Surrogate-model predictions

[ML-r²SCAN+rVV10] Ni2Si (001) on a Zr5Te4 (110) substrate: work of separation = 1.91 J/m²
[ML-r²SCAN+rVV10] CoPt (001) on a MnF2 (101) substrate (remark: this method failed a lab check: work of separation): work of separation = 1.11 J/m²
[ML-r²SCAN+rVV10] Cr3C2 (001) on an YB2 (10-10) substrate: work of separation = 5.64 J/m²
[ML-r²SCAN+rVV10] ZrSi2 (010) on a MgF2 (100) substrate (remark: this method failed a lab check: work of separation): work of separation = 0.71 J/m²
[ML-r²SCAN+rVV10] TaO2 (100) on a PdCu3 (110) substrate: work of separation = 1.01 J/m²
[ML-r²SCAN+rVV10] Ca (110) on an Au (100) substrate: work of separation = 2.61 J/m²
[ML-r²SCAN+rVV10] V5Si3 (110) on a ZnSe (110) substrate (remark: this method failed a lab check: work of separation): work of separation = 2.15 J/m²
[ML-r²SCAN+rVV10] P63/m Nb3Se4(10-10) on Fm-3m Co2FeAl(110): work of separation = 1.93 J/m²
[ML-r²SCAN+rVV10] CuZn (110) coating on baddeleyite-type ZrO2 (−111) (remark: this method failed a lab check: a work of adhesion's change between two substrates): work of separation = 0.84 J/m²
[ML-r²SCAN+rVV10] NbAu2 (10-10) on a ZnO2H2 (010) substrate (remark: this method failed a lab check: work of separation): work of separation = 2.28 J/m²
[ML-r²SCAN+rVV10] TiSi2 (010) (Fddd) on a TiSi (001) substrate: work of separation = 2.58 J/m²
[ML-r²SCAN+rVV10] MgTiO3 (01-12) on a Cr2O3 (01-12) substrate: work of separation = 3.34 J/m²
[ML-r²SCAN+rVV10] FePt (100) on an YCuS2 (100) substrate (remark: this method failed a lab check: work of separation): work of separation = 1.38 J/m²
[ML-r²SCAN+rVV10] Cd (0001) coating on Ca-ended CaZrO3 (010) (remark: this method failed a lab check: a work of adhesion's change between two substrates): work of separation = 0.71 J/m²
[ML-r²SCAN+rVV10] Pb(001) on Sr-ended SrMoO3(001) (cubic perovskite structure) (remark: this method has passed no lab check, and failed one on pairs that react): work of separation = 0.7 J/m²
[ML-r²SCAN+rVV10] P21/c Ba2TiO4(10-1) on Fm-3m CeO2(110): work of separation = 1.18 J/m²